{"formula": "trigonal Ti2MnVN6O2", "sg": "P3m1", "xc": "ML-r²SCAN", "K_0 [GPa]": 140}